ML estimates (not simulated directly):

At the ML-DFT (r2SCAN) level, a-Si0.57Al0.43O1.09N0.47 (remark: a learned potential made the glass) shows a formation energy of -2.36 eV per atom.
At the ML-DFT (r2SCAN) level, CsBaAgH4 [P3m1] shows a mh of 1.28 m_e.
According to ML-DFT (r2SCAN), Mo2PtN [P-6m2] has a formation energy per atom of -0.37 eV per atom.
At the ML-DFT (r2SCAN) level, the ZrOs2/AlN(000-1) contact shows an interface energy E_int of 1.87 J/m2.